Please note that all values here are machine-learned estimates of the indicated method's results, not actual calculations or measurements. Some random noise has been added.

Estimated binding energy (positive if they attract) (between neutral defects) for Zr on Si's site next to interstitial B in beta-Si3N4 (P63/m) (estimated HSE06): about 2.0 eV.
Note on substitutional N on the As site next to an Au interstitial defect ($\mathrm{N_{As}}$–$\mathrm{Au_{i}}$) in aluminum arsenide: pair binding energy (positive means attraction) for neutral pair from neutral constituents with estimated HSE06 is 0.8 eV.
Next is a nearest-neighbor Re_Ti–Va_Ti pair in rutile titanium dioxide (P42/mnm), where estimated HSE06 puts the binding energy (positive means attraction) for neutral pair from neutral constituents at 3.4 eV.
Estimated HSE06 | a Bi–Ti defect pair (Bi_O–Ti_i) in ordered Hf0.5Zr0.5O2 (Pc, atomically ordered alloy) | pairing energy for neutral pair from neutral constituents (positive if bound) | 2.4 eV
Next is F on O's site next to Zn on Si's site in α-quartz SiO2 (P3221), where estimated HSE06 puts the complex binding energy (neutral pair from neutral constituents, positive means attraction) at about 7.3 eV.
In the case of the Ni interstitial complexed with the vanadium interstitial in zinc-blende gallium(III) phosphide (F-43m, #216), the binding energy for neutral pair from neutral constituents (positive means attraction) from estimated HSE06 is 1.5 eV.
If you need the pair binding energy (neutral defects, positive = bound) for Mg on Si's site next to interstitial Li in beta-Si3N4 (P63/m), estimated HSE06 gives about 4.8 eV.
For reference, the estimated HSE06 pairing energy (neutral pair from neutral constituents, > 0 is attractive) for the O self-interstitial paired with Pt incorporated on the Si sublattice in zircon-type ZrSiO$_{4}$ is 1.32 eV.
When the H_Se-Sc_i complex in 2H-WSe2 is treated with estimated HSE06, the pairing energy (isolated defects minus complex) for neutral pair from neutral constituents is about 1.8 eV.
Our estimated HSE06 estimate of the binding energy (positive if they attract) (between neutral defects) for Te on O's site next to interstitial C in monoclinic HfO2 (P21/c) is -0.1 eV.
Note that the estimated HSE06 binding energy (positive if they attract) (between neutral defects) for a hydrogen–bismuth defect pair (Hᵢ–Bi_S) in cubic ZnS is about 3.3 eV.
In estimated HSE06, the binding energy (positive if they attract) (between neutral defects) associated with a Mn interstitial defect neighboring a missing O atom in zinc(II) oxide (ZnO) is 1.3 eV.
The estimated HSE06 data give the E$_{b}$ (neutral pair from neutral constituents, energy cost of separating the pair) for a nearest-neighbor Ru$_\text{Sc}$–H$_\text{O}$ pair in C-type Sc$_{2}$O$_{3}$ as 0.8 eV.
Density functional theory with estimated HSE06 puts the binding energy (positive = bound) for neutral defects for the complex formed by a tellurium monovacancy and an interstitial vanadium atom in zinc-blende CdTe (#216) at 1.81 eV.
The estimated HSE06 binding energy (positive if they attract) (between neutral defects) for interstitial F next to interstitial vanadium in CuAu-I ordered InGaAs2 (P-4m2, an ordered alloy) is 1.62 eV.
